# Properties predicted by machine learning for possibly hypothetical materials

Calculations on CaY2GaN in P4/mmm with ML-DFT-r2SCAN yield a plasma frequency of 0.98 eV. With ML-DFT-r2SCAN, we obtain for BaMgZn2Si2 in P-3m1 a plasma frequency of 2.63 eV. Calculations on La5Mg3Sc2Ru in P-31m with ML-DFT-r2SCAN yield a plasma frequency of 2.33 eV. Calculations on Zr5Zn2Cr2 in P-1 with ML-DFT-r2SCAN yield a plasma frequency of 1.74 eV.